These calculated values have been blurred a little, so none is exact

- bixbyite In2O3 in Ia-3, Hf_In-V_In complex: approximate HSE06 neutral complex dissociation energy 1 eV